Properties predicted by machine learning for real and hypothetical materials (not first-principles results)

Formula & Space group & Functional & Result \\
\hline
Ba3P2O6 & P-1 & ML-r2SCAN shifted to the HSE06 gap & energy at which direct absorption first reaches 10 per micrometre 4.49 eV \\
Ba2LuO5 & P21/c & ML-DFT (r2SCAN) & predicted E$_g$ (with SOC) 1.01 eV \\
MnRb$_2$Se$_2$ & Cmc2$_1$, No. 36 & ML-r2SCAN shifted to the HSE06 gap & refractive index n$_c$ at 589 nm 2.14 \\
HgZnMgCaS$_4$ & P2$_1$, No. 4 & ML-r2SCAN+SOC & magnitude of the valence-band spin splitting 2.27 meV \\
Pd$_9$Sn$_{10}$Ag$_{15}$Ti$_6$ & P$\bar{6}$2m, No. 189 & ML-DFT (r2SCAN) & cohesive energy 3.78 eV/atom \\
CaKAsTe$_3$(10$\bar{1}$) & P2$_1$/c, No. 14 & ML-r2SCAN+rVV10 & E − E$_{VBM}$ of occupied surface states 0.160 eV \\
CuBiLa$_2$As$_2$O$_2$ & P$\bar{4}$m2, No. 115 & ML-DFT (r2SCAN) & F$_{vib}$(1000 K) -411 meV per atom \\
Y$_8$SbTe$_3$PSe$_3$ & I$\bar{4}$m2, No. 119 & ML-r2SCAN+rVV10 & net spin moment 0.000 μB per atom \\